Within ML-r2SCAN meta-GGA, Mo3Hf on amorphous HfSiO4 (remark: a learned potential made the glass) is found to have a work of separation with slabs frozen at the interface geometry of 2.15 J m-2.
the ScRh/3C-SiC (001) contact was studied in ML-r2SCAN meta-GGA, where its interface energy equals 1.32 J m-2.
An aluminum substitutional on zinc in MnZn2Se3 (space group Cc) (in the growth that favours it most) was studied in ML-r²SCAN+rVV10 with HSE06 band edges (remark: further charges may be stable), where its defect formation enthalpy with the Fermi energy at midgap equals -0.10 eV.
TiVAs (space group Pnma) was studied in ML-r2SCAN meta-GGA, where its Drude plasma frequency equals 2.60 eV.
A phosphorus vacancy defect in Sn2Be2AsP3 (space group C2) was studied in ML-HSE06 hybrid DFT (remark: further charges may be stable), where its charge-state transition level (+/0) referenced to the VBM equals 0.69 eV.
Si0.09375Ge0.90625/Si0.25Ge0.75 on Si(001) was studied in ML-HSE06 + SOC (remark: this method failed a lab check), where its ΔE_v (Si0.09375Ge0.90625 relative to Si0.25Ge0.75) equals 0.17 eV.
A dysprosium substitutional on copper in SnAlCuSe4 (space group I-4) (in the growth that favours it most) was studied in ML-r²SCAN+rVV10 with HSE06 band edges (remark: further charges may be stable), where its defect formation enthalpy with the Fermi energy at midgap equals 2.47 eV.
a-Te-Se-As-Ge (24 at.% Se, 12 at.% As and 4 at.% Ge, balance Te) was studied in ML-r²SCAN+D3 (remark: a learned potential made the glass), where its predicted band gap E_g excluding band-tail states equals 1.04 eV.